Properties predicted by machine learning for known or invented materials (not calculations)

With an ML model of a dielectric-dependent hybrid + spin-orbit coupling, we obtain for the interface of Ca0.5Sr0.5ZrO3 with K0.5Ag0.5Nb0.75Sb0.25O3, coherently strained to (001)-oriented SrTiO3 (remark: this method failed a lab check) an electron barrier from the first layer into the second layer of -2.59 eV.
Calculations on SrZr0.25Hf0.75O3/Ba0.5Sr0.5Zr0.25Ti0.75O3 on KNbO3(001) with an ML model of a dielectric-dependent hybrid + spin-orbit coupling (remark: this method failed a lab check) yield an electron barrier from the first layer into the second layer of -2.14 eV.
With an ML model of a dielectric-dependent hybrid + spin-orbit coupling, we obtain for β-Ga2O3/β-Al1.5Ga0.5O3 on β-Al0.75In0.25GaO3(001) (remark: this method failed a lab check) an electron barrier from the first layer into the second layer of 1.28 eV.
With an ML model of a dielectric-dependent hybrid + spin-orbit coupling, we obtain for the interface of β-Ga1.5In0.5O3 with β-Al0.75In0.5Ga0.75O3, coherently strained to (−201)-oriented β-Al1.25In0.5Ga0.25O3 (remark: this method failed a lab check) an electron barrier from the first layer into the second layer of 0.36 eV.
Calculations on the interface of KNbO3 with YGaO3, coherently strained to (001)-oriented LaScO3 with an ML model of a dielectric-dependent hybrid + spin-orbit coupling (remark: this method failed a lab check) yield an electron barrier from the first layer into the second layer of 2.29 eV.
With an ML model of a dielectric-dependent hybrid + spin-orbit coupling, we obtain for KNbO3/KTa0.75Nb0.25O3 on LaAl0.25Y0.75O3(001) (remark: this method failed a lab check) an electron barrier from the first layer into the second layer of 0.40 eV.
With an ML model of a dielectric-dependent hybrid + spin-orbit coupling, we obtain for the interface of Ca0.5Pb0.5Zr0.5Ge0.5O3 with AgSbO3, coherently strained to (001)-oriented LaAlO3 (remark: this method failed a lab check) an electron barrier from the first layer into the second layer of -3.54 eV.
With an ML model of a dielectric-dependent hybrid + spin-orbit coupling, we obtain for the interface of Ba0.5Pb0.5Zr0.25Hf0.75O3 with SrGeO3, coherently strained to (001)-oriented SrZr0.5Sn0.5O3 (remark: this method failed a lab check) an electron barrier from the first layer into the second layer of -2.50 eV.